Within ML-r2SCAN meta-GGA, Ti5Ge3 on top of GaAs (110) is found to have an interfacial energy per unit area (γ_int) of 0.6 J/m2. Within ML-r2SCAN+rVV10, I4/mmm Pt2Si(100) on F-43m GaAs(100) (remark: this method failed a lab check) is found to have an ideal work of separation (W_sep) of 2.1 J/m2. FC6 (space group P6_3/mmc, #194) was studied in ML-r2SCAN+rVV10, where its E_form equals -0.2 eV/atom. Sc2Mg3Al2 (space group C2/m) was studied in ML-r2SCAN meta-GGA, where its bulk modulus K equals 58 GPa. Within ML-r2SCAN meta-GGA, amorphous Zr70Te23Ge7 oxide (remark: a learned potential made the glass) is found to have a DC dielectric constant of 20. Mg3NiSbTe2 (space group R3m, #160) was studied in ML-r2SCAN+rVV10, where its bulk modulus K equals 59 GPa. Ti2NbOs3Al2 (space group Pn-3m, #224) was studied in ML-r2SCAN meta-GGA, where its bulk modulus K equals 234 GPa. Within ML-r2SCAN meta-GGA, amorphous SiO2/HfO2 with an oxide layer of 50% Nb and 50% Ta, at 3.6×10¹⁴ cations/cm² (remark: a learned potential made the glass; this method failed a lab check; the HfO2 is largely crystalline) is found to have a Vth shift of -0.22 V. Manganese dissolved at low concentration in Ga (space group P6_3/mmc, #194) was studied in ML-r2SCAN+rVV10, where its E_sol relative to the pure solute element equals 0.0 eV. Within ML-r2SCAN meta-GGA, BaRhF5 (space group P2_12_12_1, #19) is found to have a me* of 6 m_e. The (001) surface of Y2Ni2Ga7Ge (space group I4mm) was studied in ML-r2SCAN meta-GGA, where its vacuum work function equals 4.1 eV. Within ML-r2SCAN+rVV10, SrTiN2 (001)/BeO2H2 (011) (remark: this method failed a lab check) is found to have an ideal work of separation (W_sep) of 0.7 J/m2. Within ML-r2SCAN+U, Mg2MnWO6 (space group P21/c) is found to have a me* of 2.7 m_e. Y3Zn3Ge2 (space group Cmcm, #63) was studied in ML-r2SCAN meta-GGA, where its E_form equals -0.7 eV/atom. Within ML-r2SCAN+rVV10, Ca5Cd2Sn10As2Se14 (space group P-3m1, #164) is found to have a shear modulus G of 33 GPa. Within ML-r2SCAN meta-GGA, TiCu4Ag3Pt8 (space group P2_1/m, #11) is found to have a plasma energy of 4.4 eV. Within ML-r2SCAN+rVV10 with HSE06 band edges, the Bi (0001)/LiYF4 (101) interface is found to have an electron injection barrier of 4.2 eV. Within ML-r2SCAN with HSE06's shift, amorphous Hf44Y35Al21 oxide (remark: a learned potential made the glass; this method failed a lab check) is found to have an estimated Tauc optical gap of 5.6 eV. TaMnIrPt (space group Pmmm, #47) was studied in ML-r2SCAN meta-GGA, where its E_form equals -0.6 eV/atom. A neutral vacant In site in InCo7O12 (space group P-1, #2) (In-rich limit) was studied in ML-r2SCAN meta-GGA, where its E_form equals 6.1 eV. Within ML-r2SCAN meta-GGA, Mo5FeRh6 (space group Immm, #71) is found to have an E_form of -0.2 eV/atom. Li3AlF6 (space group Pm-3n) was studied in ML-HSE06 hybrid DFT, where its estimated band gap equals 10.3 eV. Within an ML model of a dielectric-dependent hybrid + spin-orbit coupling, β-Al0.75In0.5Ga0.75O3/β-Al0.75In0.25GaO3 on β-In0.25Ga1.75O3(010) (remark: this method failed a lab check) is found to have a CBO (β-Al0.75In0.25GaO3 − β-Al0.75In0.5Ga0.75O3) of 0.5 eV. Within ML-r2SCAN+rVV10, the (11-1) surface of BiSb3Te6 (space group Cm) is found to have a VBM depth below vacuum of 5.0 eV.